Predictions of a model fitted to DFT for materials that may not exist (not calculations).

Crystal  Symmetry  Method  Hydrostatic bulk modulus [GPa]
NiGdSb3  Pnma  ML-r2SCAN+U  77
ScZrSe2  Imm2  ML-r2SCAN  102
Rh4VLa2Ge3  P-4m2  ML-r2SCAN  138
Ta2NbAg3Te9  Cmcm  ML-r2SCAN  23
PtCoNaO4  Imma  ML-r2SCAN+U  147
PdW4Ba2Si4  C2/m  ML-r2SCAN  103
H2C5Br2N  Cm  ML-r2SCAN+rVV10  13
IrBi8PaRb4S18  C2/c  ML-r2SCAN+rVV10  32
Tm2MnSn5Ge3Au3  Cmmm  ML-r2SCAN  76
Co4MgO8  C2  ML-r2SCAN+U  102
Zn7H4P6O24  P-1  ML-r2SCAN  78
GaFeY2O6  P1  ML-r2SCAN+U  171
AlNi8P2  C2/m  ML-r2SCAN  200
Sr3WO4  Pa-3  ML-r2SCAN  102
C5H3TlO3  P21/c  ML-r2SCAN+rVV10  15
Mo2YN3  P3m1  ML-r2SCAN  260
BiMgTbGe2  I-4m2  ML-r2SCAN  63
Ga6TaHf  P4/mmm  ML-r2SCAN  128
Sr2Ca4Mg3Sb6  Ibam  ML-r2SCAN+rVV10  39
Sn3IrLa  Pmn2_1  ML-r2SCAN  84
LiAlI3  P21/m  ML-r2SCAN+rVV10  12
Rh2LaAs2  I4/mmm  ML-r2SCAN  115
CdSb  Pm-3m  ML-r2SCAN  58
BePd44Fe14B  Pm  ML-r2SCAN  180
CoTiBC  P4/nmm  ML-r2SCAN  260
ZnBe4Te5  I-4m2  ML-r2SCAN+rVV10  59
Mo2FeSi2  P4/mbm  ML-r2SCAN  226
CdCu2GeSeTe3  Cm  ML-r2SCAN  56
Sc2Ba2Ge2O  I4/mmm  ML-r2SCAN  45
ZnBa3Si2O8  C2/m  ML-r2SCAN  90
Fe8Sc3Hf4Si6  R-3m  ML-r2SCAN  141
NbAlSi2Au2  Cmmm  ML-r2SCAN  147